Crystal; Symmetry; Case; Theory; Remark; Result
AgTiVO5; I4/mmm; -; ML-HSE06, on the structure from r2SCANh; -; ion-clamped dielectric constant from the HSE06 hybrid functional 4.8
Ge13H18ClFO2; P-1; -; ML-r2SCAN+rVV10; -; predicted energy band gap 2.5 eV
Ba3RaTeSe3; Pbcm; Ba_i center; ML-r2SCAN+rVV10 with HSE06 band edges; further charges may be stable; (0/+1) defect level above the top of the valence band 2.5 eV
Sr8Ti5Ge6N20; P2/c; -; ML-r2SCAN+rVV10; -; predicted energy band gap 2.2 eV
Li4AlSbO6; C2; -; ML-r2SCAN; -; effective mass of holes 2.8 mₑ
Hg4InCo7O16; Pmc2_1; -; ML-HSE06 with spin-orbit coupling where it matters, over all directions; -; electron band mass 0.5 mₑ
SiTa3(PO4)6; R3; -; ML-r2SCAN; -; effective mass of holes 9 mₑ
CaHf4N6; P2/m; -; ML-r2SCAN; -; electron band mass 0.6 mₑ